Compound & Space group & Case & Method & Remark & Result \\
\hline
Ca4Al2Si2Te6O23 & R32 & (10-11) surface, from the bulk band edges & ML-HSE06 & - & ionization potential 7.01 eV \\
Ag1 Ga1 Se4 Zn2 & I$\bar{4}$2m, tetragonal & promethium-on-silver substitution (Pm$_\text{Ag}$), in the growth environment that most promotes this defect & ML-r2SCAN with HSE06 band edges & further charges may be stable & defect formation energy with E$_{F}$ halfway between the VBM and CBM 2.16 eV \\
Cu2CdSiTe2Sb2 & P21/c & - & ML-r2SCAN & - & rigidity modulus 21.8 GPa \\
O3 Pb1 Sb1 & R$\bar{3}$, rhombohedral & (0001) face & ML-r2SCAN & - & ionization potential 4.53 eV \\